According to ML-r2SCAN with HSE06 band edges, the W_Ta defect in yttrium orthotantalate [C2/c, no. 15] (remark: further charges may be stable) has a transition level below conduction band (0/-1) of 1.20 eV.
According to ML-r²SCAN, Na3BeInSi2O8 [P21212] has a largest thickness coupling k2 of 0.08 %.